Machine-learning estimates, not calculations

estimated r2SCAN+rVV10 run on P-6m2 WC(11-20) on Pnma Ca2SiO4(100) (remark: this method failed a lab check: work of separation) finished: separation work = 1.8 J m⁻²
estimated r2SCAN+rVV10 run on Im-3m Cs(100) on P63/mmc AuSn(10-11) finished: separation work = 1.1 J m⁻²
estimated r2SCAN+rVV10 run on Nb2GaC(0001) on ZrRh3(111) finished: separation work = 5 J m⁻²
estimated r2SCAN+rVV10 run on P6322 Ni3N(0001) on I41md NbAs(103) finished: separation work = 3.3 J m⁻²